| Crystal | Space group | Functional | Estimated E_g^dir (with SOC) [eV] |
|---|---|---|---|
| GeSi2P4 | P-42m | ML-HSE06 | 0.47 |
| C4H5N3F2 | P-1 | ML-HSE06 | 4.80 |
| Hf2As2W2S15 | Cmmm | ML-r2SCAN+rVV10 | 1.12 |
| Li2PbHfF8 | I-4 | ML-r2SCAN | 5.67 |